Estimated by a model fitted to DFT

{"formula": "WS2", "sg": "P63/mmc", "case": "P migration by the interstitial mechanism, bulk 2H, charge -1", "xc": "surrogate r²SCAN", "migration barrier [eV]": 0.86}
{"formula": "monoclinic HfO2", "sg": "P21/c", "case": "F on O's site next to interstitial C", "xc": "surrogate HSE", "binding energy (positive if they attract) (F_O(+1) + C_i(-3) → F_O–C_i(-2)) [eV]": 1.55}